{"formula": "Ca1 Li1 P1", "sg": "Pnma", "xc": "ML-HSE06", "energy of formation [eV/atom]": -1.13}
{"formula": "As1 Ca1 S21 Se3 Sn7 Sr7", "sg": "Pnma", "case": "neutral sulfur vacancy (VS), μ_S at the S-rich limit", "xc": "ML-r2SCAN+rVV10", "defect formation energy [eV]": 0.30}
{"formula": "NaCl-type potassium iodide (110)/spinel magnesium scandium sulfide (110) junction", "xc": "ML-r2SCAN+rVV10 with HSE06 band edges", "valence offset (film less substrate) [eV]": 0.00}
{"formula": "Co4 Pb1(010) surface", "sg": "Cmcm", "xc": "ML-RPBE", "adsorption energy of H by RPBE [eV]": 0.05}